Formula, Space group, Functional, Debye temperature from the mean phonon frequency [K]
Mn1 Nb2 Se6, C2/m, ML-r2SCAN+rVV10, 321
F7 Sc1 Si1, P21, ML-r2SCAN meta-GGA, 721
Cs2RbFeF6, Fm-3m, ML-r2SCAN+U, 365
Fe13 Ga1 In1 O17, Pmmn, ML-r2SCAN+U, 596
Ba1 Co1 O5 Pb2, I4/mcm, ML-r2SCAN+U, 460
MnCuCdSiS4, I-4, ML-r2SCAN meta-GGA, 425
Be1 Cs1 Gd1 S3, I4mm, ML-r2SCAN+rVV10, 415
YC12, Fm-3m, ML-r2SCAN meta-GGA, 1468